rhombohedral ZnSnF6(01-12) on an orthorhombic BaZnOS(010) substrate; ML-r²SCAN+rVV10 with HSE06 band edges; ΔEv (ZnSnF6 relative to BaZnOS): -4.3 eV
orthorhombic SrZnO2(001) on a monoclinic Ga2O3(100) substrate; ML-r²SCAN+rVV10 with HSE06 band edges; ΔEv (SrZnO2 relative to Ga2O3): 0.8 eV
SnSe(100) [Pnma] on a tetragonal PbTiO3(210) substrate; ML-r²SCAN+rVV10 with HSE06 band edges; ΔEv (SnSe relative to PbTiO3): 1.5 eV
F-43m BeSe(110) on Fm-3m LiI(111); ML-r²SCAN+rVV10 with HSE06 band edges; ΔEv (BeSe relative to LiI): -0.2 eV
anti-Ruddlesden-Popper Na4OI2(001) on a tetragonal LaCuOS(001) substrate; ML-r²SCAN+rVV10 with HSE06 band edges; ΔEv (Na4OI2 relative to LaCuOS): -1.2 eV
cubic GaSb(110) on a tetragonal CuInS2(101) substrate; ML-r²SCAN+rVV10 with HSE06 band edges; ΔEv (GaSb relative to CuInS2): 0.8 eV
hexagonal K3As(0001) on a quartz-type AlAsO4(0001) substrate; ML-r²SCAN+rVV10 with HSE06 band edges; ΔEv (K3As relative to AlAsO4): 4.8 eV
orthorhombic Sr2Si(100) on a cubic CaS(100) substrate; ML-r²SCAN+rVV10 with HSE06 band edges; ΔEv (Sr2Si relative to CaS): 2.7 eV